Estimates for ideal, clean interfaces

- cubic Pb(110) grown on rhombohedral BaNiF6(11-20): estimated r2SCAN+rVV10 (remark: this method failed a lab check: work of separation) work of separation 1.6 J/m²
- monoclinic Pt3Si(11-1) grown on cubic ZrIr3(100): estimated r2SCAN+rVV10 work of separation 4.5 J/m²
- Fm-3m BaO(100) on R-3m LaCuO2(01-12): estimated r2SCAN+rVV10 work of separation 0.9 J/m²
- cubic HfMo2(100) grown on cubic ZrW2(100): estimated r2SCAN+rVV10 work of separation 7.2 J/m²
- hexagonal NbAu2(10-10) grown on trigonal Ni2In3(01-11): estimated r2SCAN+rVV10 work of separation 3.1 J/m²
- C2/m NbSb2(10-1) on Pm-3n Mo3Si(110): estimated r2SCAN+rVV10 work of separation 3.2 J/m²
- cubic YAg(110) grown on tetragonal MoO2(101): estimated r2SCAN+rVV10 work of separation 3 J/m²
- monoclinic Co2Al9(101) grown on orthorhombic YSi(001): estimated r2SCAN+rVV10 work of separation 2.4 J/m²